{"compound": "In2 Mg3 S6", "space_group": "C2/m", "method": "ML-DFT-r2SCAN", "r2SCAN electronic dielectric constant": 6.11}
{"compound": "amorphous Al₀.₈₈La₀.₀₈Si₀.₀₄O₀.₆₀₈N₀.₆₀₈", "method": "ML-r2SCAN with HSE06's shift", "remark": "a learned potential made the glass; this method failed a lab check", "predicted Tauc gap [eV]": 4.52}
{"compound": "SrTeSe3", "space_group": "Pnma", "system": "neutral Se vacancy, Se-rich", "method": "ML-r2SCAN+rVV10", "ΔEf [eV]": 0.85}
{"compound": "Mo1 O36 W11", "space_group": "P1", "method": "ML-DFT-HSE06", "predicted bandgap energy [eV]": 2.64}
{"compound": "Al1 Nb1 Ru1 Zn1", "space_group": "F4̄3m", "system": "at 300 K", "method": "ML-DFT-r2SCAN", "lattice thermal conductivity κ_pure of isotopically pure material [W/m·K]": 9.2}
{"compound": "interface of Y₀.₅Bi₀.₅Al₀.₅Lu₀.₅O₃ with AgNbO₃ grown on BaHf₀.₂₅Ti₀.₇₅O₃(001)", "method": "an ML model of a dielectric-dependent hybrid+SOC", "remark": "this method failed a lab check", "barrier height for electrons going from Y₀.₅Bi₀.₅Al₀.₅Lu₀.₅O₃ to AgNbO₃ [eV]": -1.95}
{"compound": "cubic ZnS (100) with a LiTl (100) overlayer", "method": "ML-r2SCAN+rVV10 with HSE06 band edges", "remark": "this method failed a lab check", "electron injection barrier [eV]": 1.14}
{"compound": "Ba1 Ca1 Ni3", "space_group": "P3m1", "system": "(101̄0) face", "method": "ML-DFT-r2SCAN", "specific surface energy [J m⁻²]": 0.75}
{"compound": "I4/mmm CaO2(001) on F-43m BAs(110)", "method": "ML-r2SCAN+rVV10 with HSE06 band edges", "barrier height for holes going from CaO₂ to BAs [eV]": -0.86}
{"compound": "MgCo2Al6O12", "space_group": "I41/amd", "system": "(100) surface", "method": "ML-r2SCAN+U+rVV10", "VBM depth below vacuum [eV]": 5.11}
{"compound": "cadmium gallate", "space_group": "Fd3̄m", "system": "O vacancy (V_O) diffusion, ion charge: -2, path: the easiest", "method": "ML-HSE06 on a learned potential's paths", "migration barrier Em [eV]": 0.85}
{"compound": "IrF₃ (0001) with an Ac (110) overlayer", "method": "ML-r2SCAN+rVV10 with HSE06 band edges", "remark": "this method failed a lab check", "electron injection barrier [eV]": 1.39}